crystal; symmetry; theory; result
HfScTiRu3; Pmm2; ML-r²SCAN; estimated bandgap energy 0.00 eV
Ru2Pt (0001); P-3m1; ML-r²SCAN; vacuum work function 5.27 eV
single-layer BiOCl supported on VTe2; -; ML-r²SCAN+rVV10; unrelaxed separation energy per unit area 0.22 J/m2
Zn7Ni8SnO16; R-3m; ML-r²SCAN+U; effective mass of electrons 0.47 m0